Machine-learning estimates, not calculations

According to ML-estimated HSE, F on C's site next to Mg on Si's site in 4H-SiC (P63mc) (remark: shallow levels aren't counted) has a transition level above valence band (+1/0) of 1.83 eV.
According to ML-r²SCAN, interstitial Sb (Sb_i) diffusion in tetragonal ZrO2 (P4_2/nmc, #137) (q = +3) has a migration barrier of 2.05 eV.
At the surrogate HSE level, the F–Ca complex (F_i–Ca_Zn) in zincite (ZnO) (remark: shallow levels aren't counted) shows a transition level below conduction band (0/-1) of 1.91 eV.
According to ML-estimated HSE, the C–Si complex (C_i–Si_Al) in alpha-Al2O3 (R-3c, #167) (remark: shallow levels aren't counted) has a transition level above valence band (+5/+3) of 1.52 eV.
According to surrogate HSE, Ca on B's site next to Nb on B's site in cubic BAs (F-43m) (remark: shallow levels aren't counted) has a transition level above valence band (+1/0) of 0.94 eV.
According to ML-predicted HSE, the F–C complex (F_O–C_Hf) in monoclinic HfO2 has a binding energy (positive if they attract) (C_Hf(+1) + F_O(+1) → C_Hf–F_O(+2)) of 0.55 eV.
At the surrogate HSE level, interstitial C next to interstitial Ni in diamond cubic Si (Fd-3m) shows a binding energy (positive if they attract) (Fermi level at mid-gap) of 0.88 eV.
According to surrogate r²SCAN, Se migration by the interstitial mechanism in Sc2O3 (Ia-3) (bixbyite, charge 0) has a migration barrier of 1.36 eV.
At the ML-estimated HSE level, the Mn–Se complex (Mn_i–Se_As) in ZB GaAs (remark: shallow levels aren't counted) shows a transition level below conduction band (+2/+1) of 0.84 eV.
According to ML-estimated HSE, the Zn–C complex (Zn_Mo–C_Mo) in molybdenite (MoS2) (P6_3/mmc, #194) has a binding energy (positive if they attract) (Fermi level at the conduction band's bottom) of -0.64 eV.
At the ML-HSE level, the C–Sc complex (C_i–Sc_Ga) in β-Ga2O3 shows a binding energy (positive if they attract) (between neutral defects) of 0.29 eV.
According to surrogate HSE, the Cl–Bi complex (Cl_Ge–Bi_Ge) in Ge-I has a binding energy (positive if they attract) (between neutral defects) of 1.43 eV.
According to ML-predicted HSE, the Co–vacancy complex (Co_i–V_S) in 2H-WS2 (P6_3/mmc, #194) has a binding energy (positive if they attract) (between neutral defects) of 1.55 eV.
According to estimated HSE, the C–Li complex (C_i–Li_Cu) in cubic Cu2O (Pn-3m, #224) has a binding energy (positive if they attract) (between neutral defects) of 0.53 eV.
According to surrogate HSE, the Hf–As complex (Hf_Al–As_N) in w-AlN (remark: shallow levels aren't counted) has a transition level below conduction band (+3/+2) of 5.32 eV.
At the surrogate HSE level, interstitial C next to interstitial Cu in α-quartz SiO2 (P3221) (remark: shallow levels aren't counted) shows a transition level above valence band (0/-1) of 4.89 eV.
According to ML-estimated HSE, the Fe–K complex (Fe_i–K_C) in cubic C (Fd-3m, #227) has a binding energy (positive if they attract) (Fermi level at the conduction band's bottom) of 2.65 eV.
At the ML-HSE level, the Ge–Ba complex (Ge_Ga–Ba_Ga) in hexagonal GaN shows a binding energy (positive if they attract) (between neutral defects) of 2.81 eV.
According to surrogate HSE, the Cr–Co complex (Cr_i–Co_i) in hexagonal BN has a binding energy (positive if they attract) (Fermi level at mid-gap) of -0.27 eV.
At the ML-estimated HSE level, the Cu–N complex (Cu_i–N_O) in monoclinic ordered Hf0.5Zr0.5O2 (Pc, #7) (ordered alloy phase) (remark: shallow levels aren't counted) shows a transition level above valence band (+2/+1) of 1.51 eV.
At the ML-estimated HSE level, the vacancy–La complex (V_Ge–La_Ge) in rutile GeO2 shows a binding energy (positive if they attract) (La_Ge(0) + v_Ge(0) → La_Ge–v_Ge(0)) of 2.62 eV.
At the estimated r²SCAN level, interstitial As (As_i) diffusion in rhombohedral LaAlO3 (R-3c, #167) (q = +3) shows a migration barrier of 1.98 eV.
At the estimated HSE level, interstitial Mn (Mn_i) diffusion in anatase TiO2 (I4_1/amd, #141) (q = +2) shows a migration barrier of 0.89 eV.
According to ML-predicted HSE, the Si–As complex (Si_i–As_Si) in β-Si3N4 has a binding energy (positive if they attract) (As_Si(-1) + Si_i(-2) → As_Si–Si_i(-3)) of 1.66 eV.